# Surrogate-model predictions for materials that may not exist (not first-principles results)

| compound | space group | theory | refractive index |
|---|---|---|---|
| LaCl$_{3}$ | P6$_{3}$/m, No. 176 | ML-DFT-HSE06 | 1.86 |
| Sr2BiVO6 | Cmc21 | ML-DFT-HSE06 | 1.89 |
| SrTiO3 | R-3 | ML-DFT-r2SCAN | 2.06 |
| Sr2MnNbO6 | I4/mmm | ML-r²SCAN+U and HSE06 | 2.17 |
| CsReO4 | I41/a | ML-PBE0, of the electrons alone, at long wavelengths | 1.551 |
| Nb$_{4}$AgRbP$_{2}$O$_{20}$ | P1, No. 1 | ML-HSEsol, of the electrons alone, at long wavelengths | 1.95 |
| Mo$_{2}$WTe$_{2}$Se$_{4}$ | P3m1, No. 156 | ML-r²SCAN and r²SCAN+rVV10 | 3.65 |
| MgCu$_{2}$GeSe$_{4}$ | Pmn2$_{1}$, No. 31 | ML-r²SCAN, of the electrons alone, at long wavelengths | 2.99 |